{"compound": "TaPK", "space_group": "Immm", "method": "ML-r²SCAN", "plasma frequency [eV]": 3.15}
{"compound": "Fe₉CoGe₅IrPt₁₂", "space_group": "Pm", "method": "ML-r²SCAN", "plasma frequency [eV]": 3.57}
{"compound": "Sc₄PTeSe₂", "space_group": "P2/m", "method": "ML-r²SCAN", "plasma frequency [eV]": 3.29}
{"compound": "ZrW₃Fe₈ intermetallic", "space_group": "P3m1", "method": "ML-r²SCAN", "plasma frequency [eV]": 2.49}
{"compound": "Zn₄Ga₇MoO₁₄F₂", "space_group": "R3m", "method": "ML-r²SCAN", "plasma frequency [eV]": 1.62}
{"compound": "NdDyW12Se16", "space_group": "Pm", "method": "ML-r2SCAN+rVV10", "plasma frequency [eV]": 1.01}
{"compound": "Ag5Mo4Ga", "space_group": "P6/m", "method": "ML-r²SCAN", "plasma frequency [eV]": 3.98}
{"compound": "Sr₃La₇In₇Bi intermetallic", "space_group": "R3̄m", "method": "ML-r2SCAN+rVV10", "plasma frequency [eV]": 1.64}
{"compound": "Mg3Pt2Ag", "space_group": "P4/mmm", "method": "ML-r²SCAN", "plasma frequency [eV]": 6.80}
{"compound": "CaY7TaIn3Si3", "space_group": "Cmmm", "method": "ML-r²SCAN", "plasma frequency [eV]": 1.93}
{"compound": "YSc₅Zn₆ intermetallic", "space_group": "Cmmm", "method": "ML-r²SCAN", "plasma frequency [eV]": 3.75}
{"compound": "Y2Ni2Pd3Au5", "space_group": "P321", "method": "ML-r²SCAN", "plasma frequency [eV]": 3.29}